Read every value below as a machine-learned estimate of what the stated method would give, not as a calculation or measurement. Some random noise has been added.

The impurity-modified work of separation that ML-predicted r2SCAN assigns to the TiN(001)/VB(111) (CrB structure) junction incorporating 0.33 ML of P (remark: not checked against measurements) is 0.4 J/m2.
Question: For a film of Cr(110) on X2 oxyorthosilicate-type Y2SiO5(001) with O at a coverage of 0.42 ML at the interface (remark: not checked against measurements), what is the relaxed work of separation in ML-predicted r2SCAN? Answer: about 0.98 J/m2.
Method: ML-predicted r2SCAN+rVV10; property: relaxed separation work; structure: Ag(001) in contact with Ta-ended Ta2B(001) (CuAl2 structure) across an interface containing 10.5 Cl atoms per square nanometre (remark: this method has passed no lab check, and failed one on pairs that react); value: 0.5 J/m2.
Question: For Ru(0001) on fluorite-type CaF2(111) with 13.5 atoms of H per square nanometre between them (remark: not checked against measurements), what is the relaxed separation work in ML-predicted r2SCAN? Answer: about 0.1 J/m2.
The ML-predicted r2SCAN+rVV10 relaxed separation energy per unit area for the Al(001)/MgO(001) (rock salt structure) interface with 5.1 atoms of Si per square nanometre (remark: this method failed a lab check: a work of adhesion's change between two substrates) is 0.61 J/m².
